ML-r²SCAN predicts that Ti₁₅Mn₃Nb₆Al₁₂Ni₄ in Cm has an estimated bandgap energy of 0.00 eV.
ML-r2SCAN+rVV10 predicts that Y₂Zn₂Se₅ in C2/m has an estimated bandgap energy of 1.61 eV.
ML-GGA-PBEsol predicts that V₂NH in R3̄m has an estimated bandgap energy of 0.00 eV.
ML-r²SCAN gives Eu₃Ag₇B₂ in R3̄m an estimated bandgap energy of 0.00 eV.
ML-r²SCAN gives MgGe in Pnma an estimated bandgap energy of 0.00 eV.
ML-r2SCAN+U gives Li₂Fe₂Si₃O₁₀ in P1 an estimated bandgap energy of 3.09 eV.
ML-r²SCAN gives Y3Ag3Cu2Zn in P-62m an estimated bandgap energy of 0.00 eV.
ML-r2SCAN+U+rVV10 predicts that HfNb3OF17 in Pc has an estimated bandgap energy of 4.76 eV.